# Estimates from a network trained on simulations for real and hypothetical materials (not first-principles results)

Calculations on Ta₀.₇₄Y₀.₂₆O₂.₂₄ glass with ML-r2SCAN+rVV10 (remark: a learned potential made the glass) yield an E of 96 GPa. With ML-r2SCAN+rVV10, we obtain for Hf₀.₇₆Al₀.₁₄Sr₀.₁O₁.₈₃ glass (remark: a learned potential made the glass) an E of 136 GPa. With ML-r2SCAN+rVV10, we obtain for amorphous Te88Bi12 oxide (remark: a learned potential made the glass) an E of 43.6 GPa. Calculations on B₄₀Ni₄₉Y₁₁ glass with ML-r2SCAN meta-GGA (remark: a learned potential made the glass; the modulus is about 15% above a fully relaxed glass's) yield an E of 152 GPa. Calculations on Hf₀.₅₃Si₀.₃₆Zr₀.₁₁O₂ glass with ML-r2SCAN+rVV10 (remark: a learned potential made the glass) yield an E of 109 GPa. With ML-r2SCAN meta-GGA, we obtain for amorphous Nb18Zr31B28Si23 (remark: a learned potential made the glass; the modulus is about 15% above a fully relaxed glass's) an E of 178 GPa. With ML-r2SCAN+rVV10, we obtain for Ge₁₆Se₇₃Te₁₁ glass (remark: a learned potential made the glass) an E of 13.7 GPa. Calculations on Ti₀.₄₄Lu₀.₃₄Mg₀.₂₂O₁.₆₁ glass with ML-r2SCAN+rVV10 (remark: a learned potential made the glass) yield an E of 121 GPa. Calculations on Si₀.₆₇Ti₀.₃₃O₂ glass with ML-r2SCAN+rVV10 (remark: a learned potential made the glass) yield an E of 64 GPa. Calculations on Ag₄₀In₉Se₅₁ glass with ML-r2SCAN+rVV10 (remark: a learned potential made the glass) yield an E of 35.8 GPa. Calculations on In₀.₇₃Ge₀.₁₉Al₀.₀₆Sn₀.₀₂O₁.₆₀₅ glass with ML-r2SCAN+rVV10 (remark: a learned potential made the glass) yield an E of 104 GPa. With ML-r2SCAN+rVV10, we obtain for amorphous La56Ti34Al10 oxide (remark: a learned potential made the glass) an E of 92 GPa. Calculations on Al₀.₅₂Si₀.₂₁Ba₀.₁₈Ca₀.₀₉O₁.₄₇ glass with ML-r2SCAN+rVV10 (remark: a learned potential made the glass) yield an E of 78 GPa. With ML-r2SCAN+rVV10, we obtain for In₀.₇₈Zn₀.₂₂O₁.₃₉ glass (remark: a learned potential made the glass) an E of 106 GPa. Calculations on amorphous Ge25As37Te29Se9 with ML-r2SCAN+rVV10 (remark: a learned potential made the glass) yield an E of 25.3 GPa. Calculations on Al₀.₈₈W₀.₁₂O₁.₆₈ glass with ML-r2SCAN+rVV10 (remark: a learned potential made the glass) yield an E of 135 GPa.